Estimated by a model fitted to DFT

Compound & Method & Work of separation W_sep [J/m^2] \\
\hline
R-3m Ba3Nb2O8(0001) on Pmc21 InGaN2(100) [wurtzite (11-20)] & ML-estimated r²SCAN+rVV10 & 0.77 \\